Estimates for ideal, clean interfaces

{"formula": "Fm-3m Rb2SnCl6(111) on P63/mmc Zr2N2S(0001)", "xc": "ML-r2SCAN+rVV10", "separation work [J/m2]": 0.4}
{"formula": "Bi₂O₂Se(112) deposited on SrIn₂O₄(100)", "xc": "ML-r2SCAN+rVV10", "separation work [J/m2]": 1.6}
{"formula": "Zn₃P₂(001) deposited on Cu₂CdGeSe₄(001)", "xc": "ML-r2SCAN+rVV10", "separation work [J/m2]": 0.6}
{"formula": "Pm-3m Sc3InN(110) on C2/m SrBi2O4(100)", "xc": "ML-r2SCAN+rVV10", "remark": "this method failed a lab check: work of separation", "separation work [J/m2]": 1.3}
{"formula": "P4/mbm Hf3Si2(110) on I4/mmm In(110)", "xc": "ML-r2SCAN+rVV10", "separation work [J/m2]": 2.6}
{"formula": "Immm V3B4(001) on R-3m Sb(0001)", "xc": "ML-r2SCAN+rVV10", "separation work [J/m2]": 2}
{"formula": "Pnma YF3(010) on P213 FeSi(110)", "xc": "ML-r2SCAN+rVV10", "separation work [J/m2]": 0.4}
{"formula": "Ti₂O(0001) deposited on Ga₂Se₃(010)", "xc": "ML-r2SCAN+rVV10", "remark": "this method failed a lab check: work of separation", "separation work [J/m2]": 2.7}